Approximate values: calculated results with some random noise added.

For the binding energy (positive if they attract) (Mg_Hf(-2) + S_O(+2) → Mg_Hf–S_O(0)) for the sulfur–magnesium complex (S_O–Mg_Hf) in baddeleyite-type HfO2, the approximate hybrid DFT (HSE06) value is 2.0 eV.
The entry for the vacancy–oxygen complex (V_W–O_S) in 2H-WS2 records the approximate DFT (r2SCAN) lowest energy found relative to the nearest pair (charge 0, 3.96 Å apart) as 0.46 eV.
[approximate DFT (r2SCAN)] The upper bound on the migration barrier (in all three dimensions) for Be migration by the interstitial mechanism in WSe2 (P63/mmc, bulk 2H, charge +2) is about 2.58 eV.
Estimated energy relative to the main interface site (in place of Al, in the first atomic layer of Al0.5Ga0.5As) for Be substituting for Al or Ga at the Al0.5Ga0.5As/GaAs(001) interface (1.56×10¹⁴ cm⁻²) (approximate DFT (r2SCAN)): 0.05 eV.
Entry for a Sr3V2O8(01-12)/KLaO2(10-14) junction: approximate r2SCAN+rVV10 with HSE06 band edges valence offset (film less substrate) = about -1.75 eV.
Here the unrelaxed work of separation for HfO2 with a largely disordered Ti3Be overlayer (remark: a learned potential made the glass) is given by approximate DFT (r2SCAN) as about 4.1 J/m².
In the approximate r2SCAN+rVV10 with HSE06 band edges description of phosphorene/MgAl2S4 bilayer, the electron barrier from the lower sheet into the upper is -0.66 eV.
In this work, the metastable transition level below conduction band (0/-1) for the tantalum–calcium complex (Ta_Zr–Ca_Zr) in monoclinic ZrO2 at the approximate hybrid DFT (HSE06) level is about 4.06 eV.
If approximate dielectric-dependent hybrid+SOC is used for a SrZrO3/KTaO3 heterostructure, (001) orientation, at the in-plane lattice constant of KNbO3, the resulting hole barrier from the first layer into the second is -0.11 eV.
The hole barrier for the ZrTe3(001)/SnS2(0001) interface (remark: this method failed a lab check: a barrier's change between two metals on one substrate), according to approximate r2SCAN+rVV10 with HSE06 band edges, is about 1.74 eV.
For Sn in place of Al or In at the interface of In0.5Al0.5As on InP(001) (0.72×10¹⁴ per cm²), approximate DFT (r2SCAN) gives the segregation energy (from the interior of In0.5Al0.5As) as -0.02 eV.
